Output of a DFT surrogate for materials that may not exist (not first-principles results)

Crystal; Symmetry; System; Functional; Remark; (0/−) CTL above the VBM [eV]
Ge2As2S7; Pna2_1, #33; nitrogen dopant on a sulfur site (N(S)); ML-HSE; further charges may be stable; 1.06
SnCd2SiP4; I-4, #82; selenium dopant on a phosphorus site (Se(P)); ML-r2SCAN with HSE06 band edges; further charges may be stable; 1.71
Ba2ZnSb2 (barium zinc antimonide); Ibam, #72; antimony self-interstitial (Sb(i)); ML-HSE; further charges may be stable; 0.38
Pd9Mg2Rb6Se2S12; Imm2, #44; vacancy on the sulfur sublattice (V(S)); ML-r2SCAN with HSE06 band edges; further charges may be stable; 1.83
barium germanate; C2/c, #15; antimony dopant on a germanium site (Sb(Ge)); ML-r2SCAN with HSE06 band edges; further charges may be stable; 3.42
Hf3Pm2Ba3Te9S4; Fmmm, #69; tellurium self-interstitial (Te(i)); ML-HSE; "further charges may be stable; 4f levels left out"; 0.77
InCuSeS; Cc, #9; nitrogen dopant on a sulfur site (N(S)); ML-DD-RSH-CAM; further charges may be stable; 0.89
CaZn2Sb2 (calcium zinc antimonide); P-3m1, #164; lithium dopant on a calcium site (Li(Ca)); ML-r2SCAN+rVV10 with HSE06 band edges; further charges may be stable; 0.01
Mg4P6N12S; I-43m, #217; bromine dopant on a sulfur site (Br(S)); ML-HSE; further charges may be stable; 4.86
LaSiBO5; P3_1, #144; fluorine dopant on an oxygen site (F(O)); ML-r2SCAN with HSE06 band edges; further charges may be stable; 5.65
LaCuOS; P4/nmm; Cu vacancy; ML-DD-RSH-CAM; further charges may be stable; 0.05
Mg2InPN4; Pmn21; C on N's site; ML-r2SCAN with HSE06 band edges; further charges may be stable; 1.97